Machine-learning estimates, not calculations

* Ir(111) deposited on Sr2ZnN2(110): ML-r2SCAN+rVV10 (remark: this method failed a lab check: work of separation) work of interfacial separation 2.1 J m-2
* Cu(111) deposited on Co2FeAl(111): ML-r2SCAN+rVV10 work of interfacial separation 3.5 J m-2
* Fm-3m DyH2(111) on Cmce KO(110): ML-r2SCAN+rVV10 (remark: this method failed a lab check: work of separation) work of interfacial separation 1.3 J m-2
* Ag(100) deposited on ZrGe2(021): ML-r2SCAN+rVV10 work of interfacial separation 1.7 J m-2
* PtSn2(111) deposited on FePt(101): ML-r2SCAN+rVV10 work of interfacial separation 2.2 J m-2
* BP(100) deposited on AgInO2(01-12): ML-r2SCAN+rVV10 work of interfacial separation 2 J m-2
* Yb(100) deposited on Pd(111): ML-r2SCAN+rVV10 work of interfacial separation 3.6 J m-2
* Hf(0001)/ZrSiO4(101) interface: ML-r2SCAN+rVV10 (remark: this method failed a lab check: a work of adhesion's change between two substrates) work of separation (WoS) 2 J m-2
* Au(111) deposited on AlF3(10-14): ML-r2SCAN+rVV10 (remark: this method failed a lab check: work of separation) work of interfacial separation 0.3 J m-2
* LuPO4(100) deposited on Bi2O2Se(101): ML-r2SCAN+rVV10 work of interfacial separation 0.4 J m-2
* Ce(001) on TiO2-ended BaTiO3(001) (cubic perovskite structure): ML-r2SCAN+rVV10 (remark: this method failed a lab check: a work of adhesion's change between two substrates) work of separation (WoS) 2.8 J m-2
* hexagonal Co(0001) deposited on MgB2(10-11): ML-r2SCAN+rVV10 work of interfacial separation 3.8 J m-2